Predictions of a model fitted to DFT for materials that may not exist

compound  method  electron injection barrier [eV]
Zn(0001) on TiO2(110) (rutile structure)  ML-r2SCAN+rVV10 with HSE06 band edges  0.5
Ni(001) on SiC(11−20) (4H structure)  ML-r2SCAN+rVV10 with HSE06 band edges  1.6
Pt3Sn(111) on LiYF4(112) (scheelite structure)  ML-r2SCAN+rVV10 with HSE06 band edges  4.7
Ir(111) on an In2O3(11−20) (corundum structure) substrate  ML-r2SCAN+rVV10 with HSE06 band edges  -0.1
Pd(001) on TiO2-ended SrTiO3(001) (cubic perovskite structure)  ML-r2SCAN+rVV10 with HSE06 band edges  0.8
Cr(110) on an Y2SiO5(001) (X2 oxyorthosilicate type) substrate  ML-r2SCAN+rVV10 with HSE06 band edges  2.6
Cr(110) on SnO(001) (litharge structure)  ML-r2SCAN+rVV10 with HSE06 band edges  -0.2
Pt3Sn(111) on NaCl(110) (rock salt structure)  ML-r2SCAN+rVV10 with HSE06 band edges  3.4